Formula	Space group	Theory	Hole effective mass [m0]
C5H4WI	Fdd2	ML-r²SCAN+rVV10	6.3
Ag1 I1 Li2 O4	I-42m	ML-r²SCAN	2.80
Ca3 Cu1 O9 Ta2	C2/m	ML-r²SCAN	2.72
Cs1 K2 Lu1 O4 Zn1	C2/m	ML-r²SCAN	4.9